Surrogate-model predictions

* monoclinic HfO2 (space group P21/c), B at a Hf site next to a La_Hf substitution: surrogate HSE06 energy lowering upon pairing, B_Hf(+1) + La_Hf(0) → B_Hf–La_Hf(+1) 1.91 eV
* 4H-SiC, Mg atom occupying a Si site beside a F atom occupying a Si site: estimated HSE06 pair binding energy (F_Si(0) + Mg_Si(-2) → F_Si–Mg_Si(-2)) 1.25 eV